compound; space group; theory; absorption cross section per unit volume of a small sphere in water from 400 to 700 nm [μm²/μm³]
SrMg3Ni8; R3m; ML-r2SCAN meta-GGA; 21.4
Ca-Ba-Zn compound Ca2Ba2Zn; Immm, No. 71; ML-r2SCAN meta-GGA; 50.4
Cu-Al compound Cu4Al; P213, No. 198; ML-r2SCAN meta-GGA; 16.3
Ta-Rh-Al compound TaRhAl2; I4/mmm, No. 139; ML-r2SCAN meta-GGA; 13.0
Ca-Ni-Ag compound CaNi2Ag3; Cmcm, No. 63; ML-r2SCAN meta-GGA; 21.2
yttrium iridium silicide YIr3Si7; R-3c, No. 167; ML-r2SCAN meta-GGA; 6.17
Ru2TiMg; P4/mmm; ML-r2SCAN meta-GGA; 10.2
Tb-Hg-Bi-Au compound Tb2HgBiAu4; Fm-3m, No. 225; ML-r2SCAN meta-GGA; 20.4
Hf-Rh-Ir compound Hf2Rh5Ir; Pbam, No. 55; ML-r2SCAN meta-GGA; 13.3
Nd3Nb16Cu9; Pma2; ML-r2SCAN meta-GGA; 13.2
BaLa6Mg10Zr3Pt6; P3m1; ML-r2SCAN meta-GGA; 23.3
terbium gallium iron germanide Tb3Ga11Fe6Ge; I4/mmm, No. 139; ML-r2SCAN meta-GGA; 13.3
hafnium niobium tin nitride Hf3NbSn2N2; P3m1, No. 156; ML-r2SCAN meta-GGA; 15.4
Na-Pt-Cu compound NaPtCu; Imma, No. 74; ML-r2SCAN meta-GGA; 19.8
ScCrGeC; P-3m1; ML-r2SCAN meta-GGA; 14.2
Hf-Pt compound HfPt8; I4/mmm, No. 139; ML-r2SCAN meta-GGA; 13.7